Machine-learning estimates, not calculations

{"formula": "KAlF4(001) covered by MgI2(0001)", "xc": "ML-estimated r2SCAN+rVV10", "work of separation per unit area [J m⁻²]": 0.11}
{"formula": "orthorhombic CaSnO3(001) covered by ScAl3(110)", "xc": "ML-estimated r2SCAN+rVV10", "remark": "this method failed a lab check: work of separation", "work of separation per unit area [J m⁻²]": 3.26}
{"formula": "Gd2BiO2(101) covered by Pd3Sn(110)", "xc": "ML-estimated r2SCAN+rVV10", "work of separation per unit area [J m⁻²]": 1.9}
{"formula": "Y3Ge5(001) covered by Ir3Ge7(100)", "xc": "ML-estimated r2SCAN+rVV10", "work of separation per unit area [J m⁻²]": 2.03}